Estimates for ideal, clean interfaces

1. PrHg(110) grown on molybdenum diphosphide (021): ML-estimated r²SCAN+rVV10 work of separation 2.26 J m⁻²
2. platinum digermanide (110) grown on copper dialuminide (110): ML-estimated r²SCAN+rVV10 work of separation 1.71 J m⁻²
3. P6422 TaSi2(10-11) on R-3m RbLuS2(0001): ML-estimated r²SCAN+rVV10 (remark: this method failed a lab check: work of separation) work of separation 0.41 J m⁻²
4. Ti5Al2C3(0001) grown on Mg2PN3(100): ML-estimated r²SCAN+rVV10 (remark: this method failed a lab check: work of separation) work of separation 1.6 J m⁻²
5. zirconium tritelluride (10-1) grown on ThNiSn(110): ML-estimated r²SCAN+rVV10 (remark: this method failed a lab check: work of separation) work of separation 1.81 J m⁻²
6. LaPd3(110) grown on barium stannate (110): ML-estimated r²SCAN+rVV10 (remark: this method failed a lab check: work of separation) work of separation 2.51 J m⁻²
7. tantalum disulfide (0001) grown on Cs2PtC2(10-10): ML-estimated r²SCAN+rVV10 (remark: this method failed a lab check: work of separation) work of separation 0.67 J m⁻²
8. palladium monogermanide (101) grown on V6Si5(110): ML-estimated r²SCAN+rVV10 work of separation 2.96 J m⁻²
9. aluminum arsenide (110) grown on copper gallium diselenide (101): ML-estimated r²SCAN+rVV10 work of separation 0.72 J m⁻²
10. P21212 Pd7Se4(100) on I4/mmm TiGa3(112): ML-estimated r²SCAN+rVV10 work of separation 2.64 J m⁻²
11. zirconium digermanide (010) grown on cubic cadmium sulfide (100): ML-estimated r²SCAN+rVV10 (remark: this method failed a lab check: work of separation) work of separation 1.85 J m⁻²
12. Im-3m Li(110) on Pm-3m Ba3SnO(100): ML-estimated r²SCAN+rVV10 work of separation 1.08 J m⁻²